Approximate values from a learned model for known or invented materials (not simulated directly).

ML-r²SCAN+rVV10 run on Tl2Sr2I2BrF3 in P4mm finished: electron effective mass = 0.50 m_e
ML-r2SCAN meta-GGA run on BeHgSe2 in I-42d finished: electron effective mass = 0.144 m_e
ML-r²SCAN+rVV10 run on Ni(IO3)2·2H2O in Pbca finished: electron effective mass = 1.23 m_e
ML-HSE06 with spin-orbit coupling where it matters, over all directions run on AuIrS2 in P63/mmc finished: electron effective mass = 0.37 m_e
ML-r2SCAN meta-GGA run on Pt3ZnY2PrBrO11 in P-1 finished: electron effective mass = 1.52 m_e
ML-r2SCAN meta-GGA run on BiIr3TiHf2Sb2 in I-4m2 finished: electron effective mass = 0.60 m_e
ML-r2SCAN meta-GGA run on Ge2SiN4 in R-3 finished: electron effective mass = 0.34 m_e
ML-r²SCAN+rVV10 run on Pb3Cu6Rb4Cs2Cl18 in C2/m finished: electron effective mass = 0.69 m_e
ML-r2SCAN meta-GGA run on CrCeCaN4 in P2_1/m finished: electron effective mass = 12.5 m_e
ML-r²SCAN+rVV10 run on Mg6P3N in R-3 finished: electron effective mass = 0.29 m_e
ML-r²SCAN+rVV10 run on Rb2O in R-3m finished: electron effective mass = 0.38 m_e
ML-r2SCAN meta-GGA run on LiGaSe2 in R-3m finished: electron effective mass = 0.30 m_e
ML-r²SCAN+rVV10 run on Ag2RbSbSe4 in I222 finished: electron effective mass = 0.44 m_e
ML-r²SCAN+rVV10 run on IrNClF5 in P2_1/m finished: electron effective mass = 14.4 m_e
ML-r2SCAN meta-GGA run on TmSr2SbO6 in P2_1/c finished: electron effective mass = 0.47 m_e
ML-r²SCAN+rVV10 run on C20H15ClN2O in P-1 finished: electron effective mass = 6.7 m_e